Machine-learning estimates for possibly hypothetical materials (not first-principles results)

ML-r2SCAN+rVV10 run on amorphous Ta55Hf25Al20 oxide (remark: a learned potential made the glass) finished: mass density (ρ) = 7.42 g/cc